Learned estimates of DFT results for possibly hypothetical materials (not first-principles results).

According to ML-r2SCAN+rVV10, CeCuLa (space group F4̄3m) has an elastic constant C12 of 32 GPa. According to ML-r²SCAN, Au₈ZnGe₂ (space group C2/m) has an elastic constant C12 of 105 GPa.